Q: What does ML-r²SCAN give for La4Sr3 (No. 139)?
A: The lowest volume plasmon energy Ep is 8.7 eV.

Task: estimate the ML-r²SCAN result for Zn2Sn3Ca2 (No. 12).
Answer: lowest volume plasmon energy Ep 12.4 eV